Estimated by a model fitted to DFT

| crystal | theory | remark | interfacial work of separation [J/m^2] |
|---|---|---|---|
| R-3m Bi3Se4(0001) on top of R-3m PdCoO2(0001) | estimated r2SCAN+rVV10 | - | 2.6 |
| Pm-3m MgPd(110) on top of P-4m2 InGaSb2(100) [zincblende (110)] | estimated r2SCAN+rVV10 | this method failed a lab check: work of separation | 1.5 |
| C2/m barium bismuthate (10-1) on top of F-43m aluminum antimonide (110) | estimated r2SCAN+rVV10 | - | 2.3 |
| F-43m gallium arsenide (100) on top of I4/mmm tin(IV) fluoride (001) | estimated r2SCAN+rVV10 | - | 1 |
| P6/mmm LaZn5(10-10) on I4/mmm OsAl2(001) | estimated r2SCAN+rVV10 | this method failed a lab check: work of separation | 2.4 |
| Imm2 copper germanium telluride (010) on top of P6/mmm yttrium diboride (10-10) | estimated r2SCAN+rVV10 | - | 2 |
| R3m barium titanate (11-20) on top of Pnma BiCuS2(001) | estimated r2SCAN+rVV10 | - | 0.5 |
| palladium(111) deposited on corundum-structured gallium oxide (0001) | estimated r2SCAN+rVV10 | this method failed a lab check: a work of adhesion's change between two substrates | 1.4 |
| Pnma nickel germanide (101) on top of R-3m RbYS2(0001) | estimated r2SCAN+rVV10 | this method failed a lab check: work of separation | 0.4 |
| Fm-3m lithium iodide (110) on top of Cmcm CsCuO(100) | estimated r2SCAN+rVV10 | - | 0.5 |
| I4/mcm rubidium azide (001) on top of P63/mmc gallium(II) sulfide (0001) | estimated r2SCAN+rVV10 | - | 0.2 |
| calcium(001) deposited on niobium nitride (001) | estimated r2SCAN+rVV10 | this method has passed no lab check, and failed one on pairs that react | 1.4 |
| P63/mmc niobium diselenide (0001) on top of P-3m1 lanthanum oxysulfide (0001) | estimated r2SCAN+rVV10 | this method failed a lab check: work of separation | 0.5 |
| F-43m gallium antimonide (110) on top of F-43m cadmium selenide (110) | estimated r2SCAN+rVV10 | - | 1.1 |
| Pm-3m LaPb3(100) on top of P-1 calcium pyrovanadate (101) | estimated r2SCAN+rVV10 | this method failed a lab check: work of separation | 1 |
| Pa-3 palladium diantimonide (100) on top of I41/amd yttrium disilicide (001) | estimated r2SCAN+rVV10 | - | 1.2 |
| Fm-3m InTe(100) on P4132 Ta3Al2C(100) | estimated r2SCAN+rVV10 | - | 1.9 |
| Fe(110) on LaInO3(100) (orthorhombic perovskite structure) | estimated r2SCAN+rVV10 | this method failed a lab check: a work of adhesion's change between two substrates | 2.1 |
| Pm-3m MgAu(110) on P42/mnm TiO2(100) | estimated r2SCAN+rVV10 | this method failed a lab check: work of separation | 1 |
| Pbam Y4C5(010) on P63/mmc WSe2(0001) | estimated r2SCAN+rVV10 | this method failed a lab check: work of separation | 0.9 |
| antimony(0001) deposited on polar orthorhombic hafnia-structured zirconia(100) | estimated r2SCAN+rVV10 | this method failed a lab check: a work of adhesion's change between two substrates | 0.4 |
| Pm-3m HoRh(110) on top of P4/mmm MnIr(112) | estimated r2SCAN+rVV10 | - | 3.6 |
| Pnma palladium monosilicide (101) on top of P63/mmc ZrNi3(10-10) | estimated r2SCAN+rVV10 | - | 3.8 |
| R-3m diyttrium carbide (0001) on top of I4/mmm lead tetrafluoride (001) | estimated r2SCAN+rVV10 | this method failed a lab check: work of separation | 9.4 |
| R-3m cadmium chloride (0001) on top of P2/c lutetium tantalate (010) | estimated r2SCAN+rVV10 | - | 0.3 |
| I-42d CuInSe2(101) on I-42d ZnSnAs2(101) | estimated r2SCAN+rVV10 | - | 0.8 |
| P4/mmm SrNb4O6(001) on top of P63/mmc PtSn(10-10) | estimated r2SCAN+rVV10 | - | 1.4 |
| P-3m1 platinum diselenide (0001) on top of Cmcm BaPd(010) | estimated r2SCAN+rVV10 | - | 1 |
| R-3m KHoS2(10-14) on top of P4mm lead titanate (210) | estimated r2SCAN+rVV10 | - | 1.4 |
| Pm-3m lead titanate (100) on top of P63/mmc copper scandium oxide (11-20) | estimated r2SCAN+rVV10 | - | 1.5 |
| Pm-3m NbRh3(110) on top of Pa-3 MgSe2(110) | estimated r2SCAN+rVV10 | this method failed a lab check: work of separation | 3.2 |
| Cc Cu2SiS3(010) on top of F-43m boron nitride (110) | estimated r2SCAN+rVV10 | - | 1 |